Q: What does ML-r²SCAN+rVV10 with HSE06 band edges give for the ZnSnP2(101)/BAs(110) interface?
A: The conduction offset (film less substrate) is -0.36 eV.

Q: What does ML-r²SCAN and r²SCAN+rVV10 give for tetragonal CsAl(NH2)4 in P4/n?
A: The ionic permittivity is 4.9.

Task: estimate the ML-r²SCAN+U+rVV10 result for monoclinic MoO(LiSeO4)(SeO4) in P21/c.
Answer: elastic constant (C12) 23 GPa

Q: What does ML-r2SCAN meta-GGA give for monoclinic Rh8Ca2Si in C2/m?
A: The elastic constant (C66) is 64.9 GPa.

Q: What does ML-r²SCAN+U give for rhombohedral La2FeRhO6 in R-3?
A: The vibrational free energy (1000 K) is -253 meV/atom.

Task: estimate the ML-r²SCAN+rVV10 result for orthorhombic Tl2Pt3USe6 in Fmmm.
Answer: electron density of states mass 1.53 m_e

Task: estimate the ML-r²SCAN+rVV10 result for orthorhombic NH4H2AsO2 in Cmme.
Answer: volume 9.19 Å³/atom

Task: estimate the ML-r2SCAN meta-GGA result for Sc2Hf2O3 in C2/m.
Answer: interband ε2 (1.5 eV) 16.7

Task: estimate the ML-r2SCAN meta-GGA result for tetragonal Ag2MgSiS4 in I-4.
Answer: electron mass (in the ab plane) 0.254 m_e

Q: What does ML-r2SCAN meta-GGA give for trigonal AlSnSbO6 in P-31c?
A: The gap slope with pressure is 59 meV/GPa.

Q: What does ML-r2SCAN meta-GGA give for monoclinic Sr2Rh2P in C2/c?
A: The elastic constant (C44) is 28.8 GPa.

Q: What does ML-r²SCAN+rVV10 give for Rb2PaI2Cl4 in I4/mmm?
A: The estimated least direct gap is 1.21 eV.

Task: estimate the ML-r2SCAN meta-GGA result for trigonal Nd2O2Se in P-3m1.
Answer: elastic constant (C44) 66.1 GPa

Task: estimate the ML-r2SCAN meta-GGA result for Au2CrSiS4 in I-42m.
Answer: gap slope with pressure -18 meV/GPa

Task: estimate the ML-r²SCAN+rVV10 result for O4Rh2CuMg in P-6m2.
Answer: reflectance (550 nm) 29.1 %

Task: estimate the ML-HSE06 hybrid DFT result for cubic Na3FeCoV3O12 in Ia-3.
Answer: estimated least direct gap 3.42 eV